## La5Ti4Ir4 [I4/m, no. 87]
ML-r2SCAN results
enthalpy of formation: -0.60 eV/atom

## Li2MgSi4Se2S2 [P-3m1, no. 164]
ML-r²SCAN+rVV10 results
enthalpy of formation: -0.86 eV/atom